Approximate values from a learned model for possibly hypothetical materials

According to ML-r²SCAN+rVV10, Hf$_{4}$Bi$_{3}$ intermetallic [I$\bar{4}$3d, No. 220] has a bulk elastic modulus of 106 GPa.
At the ML-r²SCAN+rVV10 level, C$_{10}$H$_{18}$N$_{8}$S$_{2}$ [C2/c, No. 15] shows a valence-band hole effective mass of 8.2 m₀.